Compound  Functional  Mass density [g/cc]
amorphous Ti37Al30Si22Ta11 oxide  an ML model of a learned potential  3.73